Estimates, from a fitted model

# ML-estimated elastic constant c11 [GPa]; ML-estimated fusion temperature [K]; ML-estimated Young's modulus [GPa]
tetragonal Br₅FeTl₃ [I4/mcm] is 29 648 20.0
Mo₃Sb₆.₀₅As₀.₉₅ is 200 1457 164
CaNa₂O₂ is 150 1697 113
NaV3S2O12 is 150 1076 89
V₀.₈₅Cr₀.₁₅ is 250 1926 124
BrLiO₃ is 67 567 48.0
MoC is 618 2913 546
Ta₀.₁₅Nb₀.₈₅Ru is 340 2174 194
AuBr₃ITl is 19 504 15.8
MoSV is 260 1961 212
Be₁₃HoTl₃Zn₆ is 190 1358 163
BaS5 is 34 770 24.6
Ge₀.₇₉Sn₀.₂₁ is 110 807 94
Ca₆Ge₃O₄ is 130 1704 106
BZr3 is 190 1891 150
Na5B2ClO8 is 74 966 51
Ag₂ErZn₂Zr₄ is 150 1301 118
Ga₃Nb₂Se₇ is 80 1194 51
cubic Ag₀.₉Cu₀.₁ [Im-3m] is 130 1194 93
cubic AlCu₂In [Fm-3m] is 140 964 115
CsZnF3 is 80 991 58
Mn₂Ni is 160 1427 170
HfPdPt is 240 2102 169
HoNNi2O2 is 300 1866 207
Dy₀.₀₅Yb₀.₉₅PO₄ is 280 1966 180
SrSn₂.₈Si₀.₂ is 66 913 53
Co₁.₆S₀.₄ is 220 1315 162
N₂Zn is 100 1004 99
AsFeGaP is 170 1232 137
cubic Co₀.₁₆Ni₀.₈₄ [Fm-3m] is 260 1656 227
Nd₀.₅Ho₀.₅ is 64 1381 50
F₂ is 6.3 78.0 8.9